Estimates from a network trained on simulations for materials that may not exist.

Mn3PdF8 (space group Cmmm), (110) surface by ML-r2SCAN+U => surface formation energy 0.63 J/m²
RbTiReN4 (0001) surface (space group R-3m) by ML-r2SCAN+rVV10 => surface formation energy 0.27 J/m²
LaLuAl2O6 (110) surface (space group P4/mmm) by ML-r2SCAN => surface formation energy 1.70 J/m²
Ra2InSb2F (102) surface (space group P212121) by ML-r2SCAN+rVV10 => surface formation energy 0.59 J/m²
BaAl2O(BO3)2 (space group R32), (10-11) surface by ML-r2SCAN => surface formation energy 0.96 J/m²
Rh8Ge (space group I4/mmm), (105) surface by ML-r2SCAN => surface formation energy 2.02 J/m²
Ag2SnGeO4 (space group Pc), (010) surface by ML-r2SCAN => surface formation energy 0.36 J/m²
Ru7Zn4Al (space group Immm), (101) surface by ML-r2SCAN => surface formation energy 2.09 J/m²
CaGeI4 (11-1) surface (space group C2/m) by ML-r2SCAN+rVV10 => surface formation energy 0.20 J/m²
SrAlSi (30-31) surface (space group P-6m2) by ML-r2SCAN => surface formation energy 0.87 J/m²
Ir16Pt7Ge (001) surface (space group Cm) by ML-r2SCAN => surface formation energy 1.86 J/m²
AcMgSiB2P5 (102) surface (space group I-4) by ML-r2SCAN+rVV10 => surface formation energy 1.05 J/m²